Calculated results with some random noise added

Crystal; Space group; System; Functional; Remark; Result
InGaZnO4; P2/m; Al on Zn's site next to a vacancy of In, an ordered alloy; approximate HSE06; Al_Zn–v_In can rearrange into a lower defect; binding energy (positive if they attract) (Fermi level at the conduction band's bottom) 0.88 eV
4H-carborundum; -; titanium–vacancy complex (Ti_Si–V_Si); approximate HSE06; "Ti_Si–v_Si(0) can rearrange into a lower defect; Ti_Si–v_Si can rearrange into a lower defect; v_Si can rearrange into a lower defect"; binding energy (positive if they attract) (Ti_Si(0) + v_Si(0) → Ti_Si–v_Si(0)) -0.16 eV
diamond cubic Si; Fd-3m; S on Si's site next to interstitial Cl; approximate HSE06; "the host may rearrange around S_Si–Cl_i(-1); at or just beyond a band edge in HSE06"; transition level above valence band (0/-1) 1.58 eV
anatase (titania); -; yttrium–yttrium complex (Y_Ti–Y_Ti); approximate HSE06; "the host may rearrange around Y_Ti–Y_Ti(+2); the host may rearrange around Y_Ti–Y_Ti(+1)"; transition level below conduction band (+2/+1) 3.2 eV
θ-aluminium oxide; C2/m, monoclinic; aluminum–oxygen divacancy (V_Al–V_O); approximate HSE06; v_Al(-3) may not be converged; binding energy (positive if they attract) (v_Al(-3) + v_O(+1) → v_Al–v_O(-2)) 3.03 eV
wurtzite AlN; P63mc; B on Al's site next to Hf on Al's site; approximate HSE06; -; binding energy (positive if they attract) (between neutral defects) 0.61 eV
bixbyite In2O3; Ia-3; Mo on In's site next to N on O's site; approximate HSE06; "the host may rearrange around Mo_In–N_O(+7); Mo_In–N_O(+7) may not be converged; the host may rearrange around Mo_In–N_O(+4)"; transition level above valence band (+7/+4) 0.08 eV
gallium(III) nitride (GaN); P63mc, hexagonal; interstitial silver diffusion, wurtzite, q=+1; approximate HSE06; -; migration barrier (within the (0 0 1) plane) 0.36 eV
m-hafnium dioxide; -; silicon–oxygen complex (Si_Hf–O_i); approximate HSE06; -; binding energy (positive if they attract) (Si_Hf(0) + O_i(+2) → Si_Hf–O_i(+2)) 0.79 eV
HfZrO4; Pc; C on O's site next to La on Zr's site, an ordered alloy; approximate HSE06; -; binding energy (positive if they attract) (C_O(-2) + La_Zr(-1) → C_O–La_Zr(-3)) -0.94 eV
cubic diamond (carbon); -; beryllium–magnesium complex (Be_C–Mg_C); approximate HSE06; -; binding energy (positive if they attract) (Be_C(-1) + Mg_C(0) → Be_C–Mg_C(-1)) 5.51 eV
β-Ga2O3; C2/m; Mg on Ga's site next to a vacancy of O; approximate HSE06; -; binding energy (positive if they attract) (between neutral defects) 1.82 eV
LaAlO3; R-3c; P migration by the interstitial mechanism, rhombohedral, charge -1; approximate HSE06; r2SCAN's barrier changed by -0.32 eV from the smaller supercell to the larger, so it may not be converged in the cell's size; migration barrier (in all three dimensions) 1.29 eV
beta-Si3N4; P63/m; P on Si's site next to interstitial O; approximate HSE06; -; binding energy (positive if they attract) (Fermi level at the valence band's top) -0.51 eV
zirconium oxide (ZrO2); P21/c, monoclinic; vacancy-mediated sulfur diffusion on the oxygen sublattice, monoclinic, q=0; approximate HSE06; In HSE06, in the smaller cell, the end of a hop relaxed to below the form that HSE06's barrier counts from, so that barrier may be too low by about 0.1 eV; migration barrier (along [0 1 0]) 2.74 eV
disilicon dinitride oxide (Si2N2O); Cmc21, orthorhombic; boron–phosphorus complex (B_Si–P_Si); approximate HSE06; -; transition level above valence band (+1/0) 0.21 eV
zinc blende SiGe; -; vacancy–fluorine complex (V_Ge–F_i), chemically ordered alloy; approximate HSE06; "v_Ge–F_i can rearrange into a lower defect; v_Ge(0) can rearrange into a lower defect; F_i can rearrange into a lower defect"; binding energy (positive if they attract) (v_Ge(0) + F_i(-1) → v_Ge–F_i(-1)) 2.74 eV
gallium(III) phosphide (GaP); F-43m, cubic; interstitial antimony diffusion, zinc-blende, q=-1; approximate r2SCAN; -; migration barrier (in all three dimensions) 1.82 eV
α-germanium; -; phosphorus–hydrogen complex (P_Ge–H_i); approximate HSE06; -; binding energy (positive if they attract) (Fermi level at mid-gap) 0.73 eV
GaInAs2; P-4m2, tetragonal; interstitial magnesium diffusion, ordered zinc-blende, q=+2; approximate HSE06; -; migration barrier (within the (0 0 1) plane) 0.84 eV
alpha-quartz silicon dioxide; -; sulfur–oxygen complex (S_O–O_i); approximate HSE06; "S_O–O_i(+2) has rearranged away from the named sites; the host may rearrange around S_O–O_i(+2)"; binding energy (positive if they attract) (S_O(+1) + O_i(+1) → S_O–O_i(+2)) 3.26 eV
c-boron nitride; -; vacancy–hydrogen complex (V_B–H_i); approximate HSE06; -; binding energy (positive if they attract) (between neutral defects) 7.48 eV
TaC; Fm-3m; Zn migration by the vacancy mechanism, rock-salt, on Ta's site, paired with a vacancy of Ta; approximate r2SCAN; The lowest form has the vacancy as far from the guest as the definition allows, so they may repel, and be kept together only by the definition; migration barrier (in all three dimensions) 4.4 eV
zinc blende indium(III) phosphide; F-43m, cubic; oxygen–hydrogen complex (O_P–H_i); approximate HSE06; O_P–H_i(0) has rearranged away from the named sites; binding energy (positive if they attract) (between neutral defects) 1.71 eV